InAu₃Ga₂Sc₃ (Amm2, no. 38) by ML-r2SCAN → estimated E_g 0.00 eV
Pd₃IrZn₄Sc₄La₂ (P3m1, no. 156) by ML-r2SCAN → estimated E_g 0.00 eV